Surrogate-model predictions

The 1NN complex of substitutional Zn on the In site with Sc on the In sublattice in zinc-blende InP was studied in surrogate HSE06, where its defect-pair binding energy for Sc_In(0) + Zn_In(-1) → Sc_In–Zn_In(-1) equals -0.01 eV.
Within estimated HSE06, a complex of carbon on the nitrogen site and hafnium on the gallium site in wurtzite GaN (P63mc) is found to have a stabilization energy of the pair in C_N(-1) + Hf_Ga(+1) → C_N–Hf_Ga(0) of 0.5 eV.
Within surrogate HSE06, a complex of a single P atom replacing Hf and a single Li interstitial at nearest-neighbour separation in m-HfO2 is found to have a stabilization energy of the pair in P_Hf(+1) + Li_i(+1) → P_Hf–Li_i(+2) of 0.53 eV.
Within surrogate HSE06, an extra, interstitial N atom beside a Mg_Al substitution in wurtzite AlN is found to have an energy lowering upon pairing, Mg_Al(-1) + N_i(-3) → Mg_Al–N_i(-4) of -1.18 eV.
A nearest-neighbor pair of a hydrogen atom at an interstitial site and zinc replacing a cadmium atom in zinc-blende CdTe (F-43m) was studied in estimated HSE06, where its binding energy (positive if they attract) (Zn_Cd(0) + H_i(+1) → Zn_Cd–H_i(+1)) equals 0.24 eV.
Substitutional Sb on the Zn site in the first coordination shell of one Cu atom in an interstitial position in wurtzite ZnO was studied in surrogate HSE06, where its charge-neutral pair binding energy equals -0.06 eV.
Within ML-estimated HSE06, In substituting for Si with the Zn_Si substitutional defect as its nearest neighbour in c-Si is found to have a fixed-charge binding energy (q = +1) of 1.47 eV.
The Cl_F-Ni_i pair in fluorite CaF2 was studied in ML-estimated HSE06, where its neutral binding energy equals 0.53 eV.
Within ML-HSE06, the 1NN complex of an extra Cl atom between lattice sites with one C atom in an interstitial position in molybdenite (MoS2) (P63/mmc) is found to have a neutral-state association energy of 1.45 eV.
A single C atom replacing B with Ga on the B sublattice as its nearest neighbour in c-BN was studied in estimated HSE06, where its binding energy with the Fermi level at the conduction band's bottom equals 0.67 eV.
Within surrogate HSE06, the Be_Mg-Be_Mg pair in rock-salt MgO is found to have a complex binding energy for total charge -2 of 0.98 eV.
Within ML-HSE06, Nb substituting for Sr and Hf occupying one Sr site on neighbouring sites in tetragonal SrTiO3 is found to have a binding energy with the Fermi level at the host's own trapped hole's level of 0.02 eV.
Within estimated HSE06, the Nb-on-La substitution next to N substituting for O in hexagonal La2O3 (P-3m1) is found to have a fixed-charge binding energy (q = +4) of 0.45 eV.
The Cu_Zr-V_Si complex in zircon, ZrSiO4 was studied in surrogate HSE06, where its energy released by the reaction Cu_Zr(0) + v_Si(0) → Cu_Zr–v_Si(0) equals 1.36 eV.
Within estimated HSE06, a complex of cadmium at a carbon site and oxygen on the carbon site in diamond is found to have a charge-conserving binding energy for Cd_C(-1) + O_C(0) → Cd_C–O_C(-1) of 5.58 eV.
The B_Ge-Mg_Si pair in zinc-blende SiGe (an ordered alloy) was studied in ML-HSE06, where its binding energy for E_F pinned at the valence band's top equals 0.47 eV.
Zr on the In sublattice adjacent to interstitial Co in bixbyite In2O3 was studied in estimated HSE06, where its binding energy (positive if they attract) (Fermi level at the conduction band's bottom) equals -0.41 eV.
Within ML-estimated HSE06, interstitial N next to interstitial O in monoclinic ZrO2 (P21/c) is found to have a fixed-charge binding energy for N_i(+2) + O_i(0) → N_i–O_i(+2) of 0.6 eV.
Within ML-estimated HSE06, the first-neighbour pair formed by the Al-on-Ga substitution and an interstitial Fe atom in InGaZnO4 (P2/m) (an ordered alloy) is found to have a binding energy (positive if they attract) (Al_Ga(0) + Fe_i(+2) → Al_Ga–Fe_i(+2)) of 0.1 eV.
Within ML-predicted HSE06, an extra Co atom between lattice sites paired with F at a site normally held by O at nearest-neighbour distance in anatase TiO2 is found to have a binding energy (positive if they attract) (F_O(+1) + Co_i(+3) → F_O–Co_i(+4)) of -0.33 eV.
The Al_C substitutional defect as a nearest neighbour of the Ba_C substitutional defect in 4H-SiC was studied in ML-predicted HSE06, where its binding energy when E_F lies at mid-gap equals 1.32 eV.
Within ML-HSE06, a complex of fluorine substituting for oxygen and phosphorus substituting for oxygen in rhombohedral perovskite LaAlO3 is found to have a binding energy of the pair in charge state +4 of -0.16 eV.
A single Al atom replacing Si as a nearest neighbour of the Ca_Si substitutional defect in α-quartz SiO2 was studied in surrogate HSE06, where its energy released by the reaction Al_Si(0) + Ca_Si(0) → Al_Si–Ca_Si(0) equals 1.92 eV.
Cadmium substituting for gallium paired with an iron interstitial in zinc-blende GaAs was studied in ML-estimated HSE06, where its pair binding energy (Cd_Ga(-1) + Fe_i(+1) → Cd_Ga–Fe_i(0)) equals 0.45 eV.